Machine-learning estimates, not calculations

Task: estimate the ML-r2SCAN+rVV10 result for the cubic calcium (110)/fluorite-type PtIn₂ (110) interface.
Answer: work of interfacial separation 2.08 J m-2

Q: What does ML-r2SCAN+rVV10 give for the cubic Ba₃SnO (110)/rhombohedral Bi₂GeTe₄ (0001) interface (remark: this method failed a lab check: work of separation)?
A: The work of interfacial separation is 0.81 J m-2.

Q: What does ML-r2SCAN+rVV10 give for the B2 SmRh (100)/tetragonal Mn₂Au (001) interface?
A: The work of interfacial separation is 3.59 J m-2.

Q: What does ML-r2SCAN+rVV10 give for the tetragonal Hf₂Ge (101)/hexagonal scandium monotelluride (101̄0) interface?
A: The work of interfacial separation is 1 J m-2.

Q: What does ML-r2SCAN+rVV10 give for the cubic iron(II,III) oxide (100)/face-centered cubic platinum (111) interface?
A: The work of interfacial separation is 2.78 J m-2.

Task: estimate the ML-r2SCAN+rVV10 result for Pm-3m RuAl(110) on P63/mmc Ho(10-11).
Answer: work of interfacial separation 3.52 J m-2

Q: What does ML-r2SCAN+rVV10 give for the cubic platinum diphosphide (100)/orthorhombic strontium bismuth tantalate (100) interface?
A: The work of interfacial separation is 1.97 J m-2.

Q: What does ML-r2SCAN+rVV10 give for potassium (110) in contact with beryllium aluminate (100) (remark: this method failed a lab check: a work of adhesion's change between two substrates)?
A: The work of separation (WoS) is 1.03 J m-2.